These calculated values have been blurred a little, so none is exact

wurtzite GaN, one Ca atom in place of a host Ga atom immediately neighbouring a vacancy left by a missing Ga atom | approximate HSE06 (remark: Ca_Ga–v_Ga(+2) can rearrange into a lower defect; the host may rearrange around Ca_Ga–v_Ga(+2); Ca_Ga–v_Ga(+1) can rearrange into a lower defect; the host may rearrange around Ca_Ga–v_Ga(+1); Ca_Ga–v_Ga can rearrange into a lower defect) | transition level above valence band (+2/+1) 0.39 eV